Formula & Space group & Method & Remark & κ$_{ph}$,min [W m⁻¹ K⁻¹] \\
\hline
GeTbCuSe$_3$ & Pnma & ML-r2SCAN meta-GGA & - & 0.530 \\
BaTi$_2$O$_5$ (barium dititanate) & Cmcm & ML-r2SCAN meta-GGA & - & 1.32 \\
Al$_5$AgTe$_5$S$_3$ & Pn-3m & ML-r²SCAN+rVV10 & - & 0.495 \\
SrCo2Ga6Al3 & P6/mmm & ML-r2SCAN meta-GGA & probably metallic, and in good metals electrons carry most of the heat & 1.03 \\
K$_2$Hf$_4$Zr$_{11}$GeTe$_{12}$As$_{11}$ & Amm2 & ML-r2SCAN meta-GGA & probably metallic, and in good metals electrons carry most of the heat & 0.451 \\
SrPtSn$_2$ & Cmcm & ML-r2SCAN meta-GGA & probably metallic, and in good metals electrons carry most of the heat & 0.450 \\
BaAc$_2$H$_9$F$_3$ & P-1 & ML-r2SCAN meta-GGA & - & 0.764 \\
DyMoC$_2$ & Pnma & ML-r2SCAN meta-GGA & probably metallic, and in good metals electrons carry most of the heat & 1.35 \\
La4Cu2P4PtRh & P3m1 & ML-r2SCAN meta-GGA & probably metallic, and in good metals electrons carry most of the heat & 0.710 \\
Sr3Pd2Ga3 & C2/m & ML-r2SCAN meta-GGA & probably metallic, and in good metals electrons carry most of the heat & 0.481 \\
GeNb$_2$Zn & P4/mmm & ML-r2SCAN meta-GGA & probably metallic, and in good metals electrons carry most of the heat & 0.93 \\
Ti12Al6V3W2 & P1 & ML-r2SCAN meta-GGA & probably metallic, and in good metals electrons carry most of the heat & 1.12 \\
Al$_6$In$_2$OC & Fm-3m & ML-r2SCAN meta-GGA & probably metallic, and in good metals electrons carry most of the heat & 1.14 \\
Sr$_2$MnHfTe$_5$ & Cmc2$_1$ & ML-r2SCAN meta-GGA & - & 0.354 \\
MnS6Te2H4Cl2 & P21 & ML-r²SCAN+rVV10 & - & 0.470 \\
ErPdZn & Pnma & ML-r2SCAN meta-GGA & probably metallic, and in good metals electrons carry most of the heat & 0.545 \\